Properties predicted by machine learning for real and hypothetical materials:

triclinic Al1 Fe1 Ga4 In2 Na2 O13 (space group P-1), O vacancy by ML-hybrid DFT (HSE06) (remark: further charges may be stable) => (+1/0) level relative to the valence band maximum 2.62 eV
Al4SbAs3 (space group P-43m), As on Al's site by ML-r2SCAN+rVV10 with HSE06 band edges (remark: further charges may be stable) => (+1/0) level relative to the valence band maximum 0.84 eV
monoclinic ordered ZnTe0.5S0.5 (space group Cm), S antisite on the Zn site by ML-hybrid DFT (HSE06) (remark: further charges may be stable) => (+1/0) level relative to the valence band maximum 0.22 eV
hexagonal Be1 Hg4 S5 (space group P-6m2), S vacancy by ML-hybrid DFT (HSE06) (remark: further charges may be stable) => (+1/0) level relative to the valence band maximum 0.79 eV
cubic Lu2 O4 Sn1 (space group Fd-3m), O interstitial by ML-hybrid DFT (HSE06) (remark: further charges may be stable) => (+1/0) level relative to the valence band maximum 0.37 eV
monoclinic Nb1 O4 Sc1 (space group P2/c), Nb antisite on the Sc site by ML-r2SCAN with HSE06 band edges (remark: further charges may be stable) => (+1/0) level relative to the valence band maximum 4.23 eV
triclinic Bi1 Co2 Se5 Y1 (space group P-1), substitutional vanadium impurity at the Bi site by ML-r2SCAN+rVV10 with HSE06 band edges (remark: further charges may be stable) => (+1/0) level relative to the valence band maximum 0.43 eV
LaVOSe (space group R3), O vacancy by ML-hybrid DFT (HSE06) (remark: further charges may be stable) => (+1/0) level relative to the valence band maximum 0.73 eV
orthorhombic ordered Mg0.75Zn0.25O (space group Pmmm), substitutional Cr impurity at the Mg site by ML-r2SCAN with HSE06 band edges (remark: further charges may be stable) => (+1/0) level relative to the valence band maximum 3.71 eV
tetragonal Be1 Sb4 Sn2 Zn1 (space group I-4), Sb vacancy by ML-r2SCAN with HSE06 band edges (remark: further charges may be stable) => (+1/0) level relative to the valence band maximum 0.01 eV
tetragonal O2 Ti1 (space group P42/mnm), substitutional Si impurity at the Ti site by ML-r2SCAN with HSE06 band edges (remark: further charges may be stable) => (+1/0) level relative to the valence band maximum 0.36 eV
tetragonal Cs1 Hg1 K1 O2 (space group I4mm), substitutional Ba impurity at the K site by ML-r2SCAN with HSE06 band edges (remark: further charges may be stable) => (+1/0) level relative to the valence band maximum 2.97 eV